# Learned estimates of DFT results for possibly hypothetical materials

Calculations on amorphous (TiO2)0.81(La2O3)0.155(Ta2O5)0.036 with ML-r²SCAN (remark: a learned potential made the glass) yield a static dielectric constant of 28.0.

With ML-r²SCAN, we obtain for amorphous Sr39Si35Al26 oxide (remark: a learned potential made the glass) a static dielectric constant of 8.8.

With ML-r²SCAN, we obtain for amorphous (ZrO2)0.68(TiO2)0.32 (remark: a learned potential made the glass) a static dielectric constant of 25.5.

Calculations on amorphous (Lu2O3)0.459(HfO2)0.496(B2O3)0.045 with ML-r²SCAN (remark: a learned potential made the glass) yield a static dielectric constant of 16.0.